Machine-learning estimates, not calculations

crystal; method; remark; work of interfacial separation [J m⁻²]
P63/mmc Tl(0001) on P4/nmm LaCuOSe(101); ML-r2SCAN+rVV10; this method failed a lab check: work of separation; 0.7